Values estimated by a neural network for real and hypothetical materials (not first-principles results):

ML-r2SCAN+rVV10 predicts that Bi3LuTe4O2 [C2/m, #12] (300 K) has a frequency ω at which the normalized cumulative κL reaches 50% of 33.4 1/cm.
ML-r2SCAN+U predicts that BiNa2F5 [C2/c, #15] (300 K) has a frequency ω at which the normalized cumulative κL reaches 50% of 34.6 1/cm.
ML-r2SCAN predicts that NiK2F4 [I4/mmm, #139] (300 K) has a frequency ω at which the normalized cumulative κL reaches 50% of 62.5 1/cm.
ML-r2SCAN+rVV10 predicts that Sr4SeSO2 [Pc] (at 300 K) has a frequency ω at which the normalized cumulative κL reaches 50% of 47.0 1/cm.
ML-r2SCAN+rVV10 gives Ge6SbAs2Se2 [P63cm, #185] (300 K) a frequency ω at which the normalized cumulative κL reaches 50% of 48.1 1/cm.
ML-r2SCAN+U gives K2Ni2Si2O7 [C2/m] (at 300 K) a frequency ω at which the normalized cumulative κL reaches 50% of 69.5 1/cm.
ML-r2SCAN+U gives CuP2O4 [P21/c, #14] (300 K) a frequency ω at which the normalized cumulative κL reaches 50% of 53.1 1/cm.
ML-r2SCAN predicts that PdAl2BaO5 [P4/mbm, #127] (300 K) has a frequency ω at which the normalized cumulative κL reaches 50% of 80.6 1/cm.